Estimated by a model fitted to DFT

Calculations on the first-neighbour pair formed by substitutional Si on the N site and As at a site normally held by N in wurtzite GaN [P63mc] with surrogate HSE06 yield a binding energy with pair and constituents neutral of 0.56 eV.
With surrogate HSE06, we obtain for Cd on Si's site next to Ga on Si's site in 4H-SiC (remark: shallow levels aren't counted) a 0/-1 level relative to the VBM of 0.52 eV.
With ML-HSE06, we obtain for F on O's site next to Li on Hf's site in polar orthorhombic HfO2 (remark: shallow levels aren't counted) a +1/0 charge-state transition energy above the VBM of 0.96 eV.
Calculations on Fe_int carrying total charge +2 in θ-Al2O3 with estimated HSE06 yield an energy barrier for diffusion (excluding formation) of 0.51 eV.
Calculations on a single Ag atom replacing Zr with the Ga-on-Zr substitution as its nearest neighbour in monoclinic ZrO2 with ML-predicted HSE06 (remark: shallow levels aren't counted) yield a -2/-3 level, VBM-referenced of 2.18 eV.